Machine-learning estimates for known or invented materials (not simulated directly).

| Compound | Functional | Energy per unit interface area [J/m^2] |
|---|---|---|
| ScIn3 on InAs(001) | ML-r2SCAN | 0.2 |
| interface between NbB₂ and AlSb(001) | ML-r2SCAN | 1.4 |
| interface between ZrSi and ZnSe(001) | ML-r2SCAN | 0.2 |
| interface between CuGa₂ and AlAs(001) | ML-r2SCAN | 0.8 |
| interface between PtGe and ZnO(0001) | ML-r2SCAN | 1.2 |
| interface between Rh₃Te₂ and InAs(001) | ML-r2SCAN | 0.4 |
| interface between ScGa₂ and AlGaSb₂(001) | ML-r2SCAN | 0.6 |
| TiN on GaN(000-1) | ML-r2SCAN | 1.1 |
| interface between Pt₇Cu and ZnO(10-10) | ML-r2SCAN | 1.5 |
| interface between ScAu and CdZnTe₂(001) | ML-r2SCAN | 0.0 |
| interface between Zr₂Si and diamond(001) | ML-r2SCAN | 3.6 |
| interface between Mo₂N and 6H-SiC(0001) | ML-r2SCAN | 1.1 |
| TiCu on AlSb(001) | ML-r2SCAN | 0.4 |
| Ni2P on α-Ga2O3(0001) | ML-r2SCAN | 1.2 |
| interface between CuTe and AlGaSb₂(001) | ML-r2SCAN | 0.3 |
| HfIr3 on ZnTe(110) | ML-r2SCAN | 1.0 |
| interface between CrP₂ and Si(001) | ML-r2SCAN | 1.3 |
| interface between YCu₅ and Si(111) | ML-r2SCAN | 0.3 |
| interface between ErPt₃ and BP(001) | ML-r2SCAN | 0.9 |
| interface between VCoSi and 3C-SiC(001) | ML-r2SCAN | 2.6 |
| interface between NiAs and 6H-SiC(0001) | ML-r2SCAN | 1.5 |
| interface between RuAl and β-Ga₂O₃(001) | ML-r2SCAN | 0.0 |
| interface between ErBi and AlAs(110) | ML-r2SCAN | 0.4 |
| interface between YAs and GaN(10-10) | ML-r2SCAN | 1.5 |